Wherever a method is named below, the value is a machine-learned estimate of what it would give, not a calculation or measurement. Some random noise has been added.

For a system consisting of the nearest-neighbour pair of B on the Ge sublattice and a single Ca atom replacing Ge in germanium, the ML-predicted HSE06 association energy (energy released on pairing, with all species neutral) is about 1.1 eV.
The ML-predicted r2SCAN functional places the interfacial dopant segregation energy for one N atom in an interstitial position at the interface between V3Ge and Si(001) (remark: an idealized interface) at -1.99 eV.
The predicted interstitial trapping energy for an interstitial B atom added to a vacancy whose nearest neighbours include two Se in Ge (remark: all defects neutral), using ML-predicted HSE06, is 4.2 eV.
The value we adopt for the ML-predicted HSE06 binding energy (cost of moving the two defects far apart, all species neutral) of one P atom in place of a host Ga atom adjacent to O at a site normally held by As in zinc-blende GaAs is 1.56 eV.
ML-predicted r2SCAN+rVV10 predicts the interfacial work of separation for a film of Mo(110) on AlPO4(10-12) (berlinite structure) with N at an areal density of 12.6 nm^-2 at the interface (remark: this method failed a lab check: a work of adhesion's change between two substrates) to be about 0.3 J/m2.
Checked the ML-predicted r2SCAN interface segregation energy for Ru at an interstitial site at the interface of Si(001) with an overlayer of WSi2 (remark: an idealized interface) and got -2.1 eV.
System: α-Al2O3 containing Br occupying one O site and S substituting for O as nearest neighbours; functional: ML-predicted HSE06; pairing energy (isolated neutral defects minus neutral pair, positive if bound): -0.26 eV.
Within the ML-predicted r2SCAN approximation, the relaxed separation work for the In(101)/Mo-ended SrMoO3(001) (cubic perovskite structure) stack with an amount of O equivalent to 0.62 ML between the layers (remark: not checked against measurements) takes the value 0.7 J/m2.
Going by ML-predicted HSE06, the pair binding energy for Br on the O sublattice in the first coordination shell of Zn at an interstitial site in rutile GeO2 (remark: all defects neutral) should be -0.6 eV.
